Estimates, from a fitted model

ML-estimated volume per atom [Å^3]:
WSe1.98Te0.02 20.3
MnSiW 13.09
La9Bi16Br3 31.0
Zr2RbK4C2N7 18.44
In2Ti3H3O12 10.42
EuSn2F7 16.61
Ni0.6Co5.4Al5Ge 12.27
ClHC2O2 13.71
Sr4B2SO10 13.74
AuH5O2F4 10.24
Zn13As10 20.3
ErB3Pd4Pt4 13.83
Er0.98Dy0.02CuS2 20.5
NiNaCs2Cl6 27.2
C4ClGeN3O6 17.16
H27Li2N9V7 8.50
BrC5CuH5N3O (C2/c, monoclinic) 11.99
CuH4C7N6O5 12.20
InK3As2 33.2
Cu2ZnP2H2O9 10.37
YbSi2Pt2 (P4/nmm, tetragonal) 16.82
TaCoO4 10.87
Fe3Cd4SmO10 12.36
P2SO6 13.88
BiMoHCrO7 12.89
Ga2CaAs2 22.8
C2ISe 24.8
RuAl2C4Cl7O4 (P-1, triclinic) 22.6
Li9MnS14V3 19.94
HC3SeCl 16.23
Sn6ScNb7Ca2O27 13.55
TiRb2HF7 15.81